Read every value below as a machine-learned estimate of what the stated method would give, not as a calculation or measurement. Some random noise has been added.

Here the pair binding energy (energy of the isolated neutral defects minus that of the neutral pair) for the nearest-neighbour configuration of the O_P substitutional defect and Mg occupying one In site in zinc-blende InP is given by estimated HSE06 as 1.9 eV.
With the estimated HSE06 functional, the pair dissociation energy (energy needed to split the neutral pair into isolated neutral defects) for a single Br atom replacing S with Se at a site normally held by S as its nearest neighbour in monolayer MoS2 works out to 0.5 eV.
System: the first-neighbour pair formed by a single Ti interstitial and the F interstitial in bulk 2H-WSe2; functional: estimated HSE06; binding energy (cost of moving the two defects far apart, all species neutral): 2.4 eV.
Modelling Zr substituting for Ti as a nearest neighbour of a single Ni atom replacing Ti in tetragonal SrTiO3 with estimated HSE06, one finds that the defect binding energy (pair and separate parts all uncharged, positive means bound) is about 0.3 eV.
For Bi substituting for P with Zn on the Ga sublattice as its nearest neighbour in GaP (F-43m), the estimated HSE06 pair binding strength (energy by which the neutral pair lies below its separate neutral constituents) is 0.23 eV.
Density functional theory with estimated HSE06 puts the defect-pair binding energy (all species neutral, positive for attraction) for a pair of adjacent defects in fluorite CaF2 comprising an extra vanadium atom between lattice sites and the Li_i defect at about 0.31 eV.
[estimated HSE06] The neutral-pair binding energy for a single Mn interstitial and interstitial Ta on neighbouring sites in La2O3 (P-3m1) is 1.9 eV.
